Output of a DFT surrogate for possibly hypothetical materials (not simulated directly)

At the ML-r2SCAN+rVV10 level, amorphous P33S41Te11Se15 (remark: a learned potential made the glass) shows an E_form of -0.1 eV atom⁻¹. According to ML-r2SCAN+rVV10 with HSE06 band edges, the molybdenum trioxide (100)/RbYS2(10-14) heterojunction has a valence band offset ΔEv (positive if lower in RbYS2) of -2.5 eV. At the ML-r2SCAN and r2SCAN+rVV10 level, Sr3SnS4 (space group Pm-3m, cubic) shows an ε(0) of 57. At the ML-r²SCAN level, CaCoAuP (space group P4/nmm, tetragonal) shows a ħω_p of 4.4 eV.